## MgIrSi$_2$Se$_6$ (C2/c), at 300 K
ML-r2SCAN+U results
phonon frequency at which cumulative κ$_{lat}$ reaches 50% of the total: 38.3 cm^-1

## CuAl2Sb2O7 (R32), at 300 K
ML-DFT (r2SCAN) results
phonon frequency at which cumulative κ$_{lat}$ reaches 50% of the total: 44.6 cm^-1

## BaSr2Hf3O9 (P-1), at 300 K
ML-DFT (r2SCAN) results
phonon frequency at which cumulative κ$_{lat}$ reaches 50% of the total: 55.8 cm^-1

## CaMg2P2 (P-3m1), at 300 K
ML-DFT (r2SCAN) results
phonon frequency at which cumulative κ$_{lat}$ reaches 50% of the total: 95 cm^-1

## Ca4CdCoAs4 (Cm), at 300 K
ML-DFT (r2SCAN) results
phonon frequency at which cumulative κ$_{lat}$ reaches 50% of the total: 40.6 cm^-1

## GaS$_2$ (P$\bar{1}$), at 300 K
ML-r2SCAN+rVV10 results
phonon frequency at which cumulative κ$_{lat}$ reaches 50% of the total: 54.6 cm^-1

## CuV$_2$F$_{12}$ (P$\bar{1}$), at 300 K
ML-r2SCAN+rVV10 results
phonon frequency at which cumulative κ$_{lat}$ reaches 50% of the total: 49.1 cm^-1

## Y$_4$SeS$_5$ (C2/m), at 300 K
ML-DFT (r2SCAN) results
phonon frequency at which cumulative κ$_{lat}$ reaches 50% of the total: 51.8 cm^-1

## PrBePO (R$\bar{3}$m), at 300 K
ML-DFT (r2SCAN) results
phonon frequency at which cumulative κ$_{lat}$ reaches 50% of the total: 69.1 cm^-1

## LiMgCrVO4 (P2/m), at 300 K
ML-r2SCAN+U results
phonon frequency at which cumulative κ$_{lat}$ reaches 50% of the total: 124 cm^-1

## La$_4$Al$_2$O$_9$ (P2$_1$/c), at 300 K
ML-DFT (r2SCAN) results
phonon frequency at which cumulative κ$_{lat}$ reaches 50% of the total: 40.9 cm^-1

## SrCaRuH6 (F-43m), at 300 K
ML-DFT (r2SCAN) results
phonon frequency at which cumulative κ$_{lat}$ reaches 50% of the total: 79.7 cm^-1

## AlO(NO$_3$) (Pcca), at 300 K
ML-r2SCAN+rVV10 results
phonon frequency at which cumulative κ$_{lat}$ reaches 50% of the total: 116 cm^-1

## BiAlSO$_6$ (P$\bar{3}$1c), at 300 K
ML-DFT (r2SCAN) results
phonon frequency at which cumulative κ$_{lat}$ reaches 50% of the total: 84.9 cm^-1

## Mg$_2$AlTiSn$_2$O$_9$F (P1), at 300 K
ML-DFT (r2SCAN) results
phonon frequency at which cumulative κ$_{lat}$ reaches 50% of the total: 65.7 cm^-1

## BiCu$_3$O$_2$(OsO$_3$)$_2$I (Pmmn), at 300 K
ML-r2SCAN+rVV10 results
phonon frequency at which cumulative κ$_{lat}$ reaches 50% of the total: 47.7 cm^-1

## tetragonal BaNiO2 (P4/nmm), at T = 300 K
ML-r2SCAN+U results
phonon frequency at which cumulative κ$_{lat}$ reaches 50% of the total: 64.8 cm^-1

## CaMgCd$_2$Ag$_2$O$_6$ (P$\bar{1}$), at 300 K
ML-DFT (r2SCAN) results
phonon frequency at which cumulative κ$_{lat}$ reaches 50% of the total: 53.4 cm^-1

## Cd3BeSe4 (P-43m), at 300 K
ML-r2SCAN+rVV10 results
phonon frequency at which cumulative κ$_{lat}$ reaches 50% of the total: 30.5 cm^-1

## Sr2MnZrS5 (Cmc21), at 300 K
ML-DFT (r2SCAN) results
phonon frequency at which cumulative κ$_{lat}$ reaches 50% of the total: 43.9 cm^-1

## MgZnSeS (P3m1), at 300 K
ML-r2SCAN+rVV10 results
phonon frequency at which cumulative κ$_{lat}$ reaches 50% of the total: 53.0 cm^-1

## SrBaTeO$_6$ (P312), at 300 K
ML-r2SCAN+U results
phonon frequency at which cumulative κ$_{lat}$ reaches 50% of the total: 49.7 cm^-1

## Sb$_2$Te$_2$S (C2/m), at 300 K
ML-r2SCAN+rVV10 results
phonon frequency at which cumulative κ$_{lat}$ reaches 50% of the total: 28.1 cm^-1

## ZrRuO$_4$ (C2/m), at 300 K
ML-r2SCAN+U results
phonon frequency at which cumulative κ$_{lat}$ reaches 50% of the total: 72.8 cm^-1